Crystal	Symmetry	Case	Theory	Remark	Result
In0.0625Al0.1875Ga0.75N/AlN on AlN(0001)	-	-	ML-HSE06 with spin–orbit coupling	this method failed a lab check	band offset VBM(In0.0625Al0.1875Ga0.75N) − VBM(AlN) 0.83 eV
Cs2IrI5Cl	Fmm2, no. 42	-	ML-r2SCAN+U+rVV10	-	hole effective mass 1.52 m_0
crystalline V3Nb on amorphous HfO2 with 2 O/nm² between them	-	-	ML-r2SCAN	a learned potential made the glass	rigid work of separation 3.55 J/m²
YCu5 on GaN(0001)	-	-	ML-r2SCAN	-	interfacial energy 0.85 J/m²
Ca3Nb2O8	R-3m	(11-20) surface	ML-r2SCAN	-	γ_surf 0.74 J/m²
CrCo4Sn6Pd6	P21, no. 4	-	ML-r2SCAN	-	predicted E_gap 0.00 eV
Cs2GeP4O13	I-4m2, no. 119	-	ML-r2SCAN	-	bulk modulus B0 43.0 GPa
InSe monolayer on a TiC (100) electrode	-	-	ML-r2SCAN+rVV10 with HSE06 band edges	this method failed a lab check	Schottky barrier Φn 0.49 eV
melt-quenched amorphous Se49Si22Te29	-	-	an ML model of a learned potential	-	mass density (ρ) 3.93 g/cc
Sc4Pd3SeS2	Pnma, no. 62	(102) surface	ML-r2SCAN+rVV10	-	electron work function 3.65 eV
FeHgSn2	P-3m1	(0001) surface	ML-BEEF-vdW, on RPBE's structures	-	E_ads(H) from BEEF-vdW 0.36 eV
Ru (0001) on spinel-structured ZnGa2O4 (001)	-	-	ML-r2SCAN+rVV10 with HSE06 band edges	-	Schottky barrier Φn 1.16 eV
Mg8IrO2	Immm, no. 71	-	ML-r2SCAN	-	predicted E_gap 0.00 eV
Mo9C4	R32, no. 155	-	ML-r2SCAN	-	bare plasma frequency ωpl 2.95 eV
ZrSbH	P-6m2, no. 187	-	ML-r2SCAN	-	bulk modulus B0 116 GPa
cadmium carbodiimide	P21/c, no. 14	-	ML-HSE06	-	high-frequency dielectric constant 3.98
BaSnO3/BiYO3 interface, (001) orientation, at the in-plane lattice constant of BiScO3	-	-	an ML model of a dielectric-dependent hybrid with spin–orbit coupling	this method failed a lab check	band offset VBM(BaSnO3) − VBM(BiYO3) -1.73 eV
Mn2AuSe2SCl15	Pc	-	ML-r2SCAN+rVV10	-	hole effective mass 11.4 m_0
Fr2NiH5	P4/mmm	-	ML-r2SCAN	-	predicted E_gap 0.76 eV
Ce (001) on In2O3 (11−20) (corundum type)	-	-	ML-r2SCAN+rVV10	this method failed a lab check	ideal work of separation 3.52 J/m²
Nb (110) on B-type pentoxide-structured Ta2O5 (100)	-	-	ML-r2SCAN+rVV10 with HSE06 band edges	-	Schottky barrier Φn 0.85 eV
film of cubic RuAl (110) on columbite MgNb2O6 (010), lattice match 3	-	-	ML-r2SCAN+rVV10 with HSE06 band edges	this method failed a lab check	Schottky barrier Φn 1.28 eV
tetragonal BaHfN2 (001)/cubic YSe (100) stack	-	-	ML-r2SCAN+rVV10	this method failed a lab check	ideal work of separation 0.72 J/m²
GaN (0001) with a ZrNi2Si2 overlayer	-	-	ML-r2SCAN with HSE06 band edges	this method failed a lab check	Schottky barrier Φn 0.47 eV